## Al0.0625Ga0.9375As/AlAs0.6875P0.3125 on GaAs(001)
ML-HSE06 + spin-orbit coupling results
estimated second layer's gap: 1.93 eV

## gallium arsenide/Al0.75In0.25P heterostructure on a (001) In0.125Al0.875As substrate
ML-HSE06 + spin-orbit coupling results
estimated second layer's gap: 1.93 eV

## In0.1875Al0.625Ga0.1875As/Al0.4375In0.5625P heterostructure on a (001) In0.0625Al0.9375P substrate
ML-HSE06 + spin-orbit coupling results
estimated second layer's gap: 1.87 eV

## Si0.5Ge0.5/Si0.875Ge0.125 on Si(001)
ML-HSE06 + spin-orbit coupling results
estimated second layer's gap: 1.03 eV

## CdSe0.25S0.75/Al0.8125In0.1875P heterostructure on a (001) In0.1875Al0.8125As substrate
ML-HSE06 + spin-orbit coupling results
estimated second layer's gap: 1.92 eV

## In0.625Al0.375As0.5625P0.4375/In0.4375Al0.5625As0.6875Sb0.3125 heterostructure on a (001) In0.625Ga0.375As substrate
ML-HSE06 + spin-orbit coupling results
estimated second layer's gap: 1.18 eV

## Al0.6875Ga0.3125P0.875Sb0.125/In0.25Al0.75P on GaAs(001)
ML-HSE06 + spin-orbit coupling results
estimated second layer's gap: 2.05 eV

## Al0.25In0.75P/Si0.40625Ge0.5Sn0.09375 heterostructure on a (001) GaAs substrate
ML-HSE06 + spin-orbit coupling results
estimated second layer's gap: 0.78 eV

## Ge0.96875Sn0.03125/Si0.53125Ge0.46875 on Ge(110)
ML-HSE06 + spin-orbit coupling results
estimated second layer's gap: 0.90 eV

## Ga0.25In0.75As/GaP0.3125As0.6875 heterostructure on a (001) GaSb substrate
ML-HSE06 + spin-orbit coupling results
estimated second layer's gap: 0.326 eV

## In0.875Ga0.125As0.4375P0.5625/In0.125Al0.6875Ga0.1875Sb heterostructure on a (001) GaSb substrate
ML-HSE06 + spin-orbit coupling results
estimated second layer's gap: 1.27 eV

## GaAs0.5Sb0.5/In0.3125Al0.6875As0.875P0.125 on InAs(001)
ML-HSE06 + spin-orbit coupling results
estimated second layer's gap: 1.27 eV